- ζ-Fe2N-structured Mo2C(101)–Ir(001) interface: ML-r2SCAN+rVV10 (remark: this method failed a lab check) interfacial cleavage energy 5.03 J m⁻²
- thortveitite-structured Y2Si2O7(110)–Sn(100) interface: ML-r2SCAN+rVV10 (remark: this method failed a lab check) interfacial cleavage energy 0.52 J m⁻²
- MnP-structured NiGe(011)–Pt3Sn(111) interface: ML-r2SCAN+rVV10 (remark: this method failed a lab check) interfacial cleavage energy 2.54 J m⁻²
- baryte-structured BaSO4(001)–Sb(0001) interface: ML-r2SCAN+rVV10 (remark: this method failed a lab check) interfacial cleavage energy 0.21 J m⁻²
- Si-ended caesium chloride-structured RuSi(111)–Pt3Sn(111) interface: ML-r2SCAN+rVV10 (remark: this method failed a lab check) interfacial cleavage energy 3.08 J m⁻²
- wurtzite-structured ZnO(10−10)–Cr(110) interface: ML-r2SCAN+rVV10 (remark: this method failed a lab check) interfacial cleavage energy 2.34 J m⁻²
- In2O3(11−20) (corundum type)–Ca(001) interface: ML-r2SCAN+rVV10 (remark: this method failed a lab check) interfacial cleavage energy 3.01 J m⁻²
- Sr-ended cubic perovskite-structured SrVO3(001)–Rh(001) interface: ML-r2SCAN+rVV10 (remark: this method failed a lab check) interfacial cleavage energy 1.47 J m⁻²